Surrogate-model predictions

monoclinic ZrO2 (space group P21/c), N on O's site next to interstitial Cu | surrogate HSE06 | association energy for Fermi level at the host's own trapped hole's level (energy released on pairing) -2.12 eV
monoclinic HfO$_{2}$ (space group P2$_{1}$/c, #14), Cu-Al pair (Cu$_\text{i}$–Al$_\text{Hf}$) | ML-HSE06 | association energy for neutral defects (energy released on pairing) 5.22 eV
4H-CSi, O-In pair (OC–InSi) | surrogate HSE06 (remark: shallow levels aren't counted) | trap level E$_{t}$ − E$_{v}$ (+/0) 2.58 eV
corundum (Al$_{2}$O$_{3}$), C-Zn pair (C$_\text{i}$–Zn$_\text{Al}$) | ML-HSE06 | association energy for (Zn$_\text{Al}$-C$_\text{i}$)[3-] from Zn$_\text{Al}$[-] + C$_\text{i}$[2-] (energy released on pairing) -0.4 eV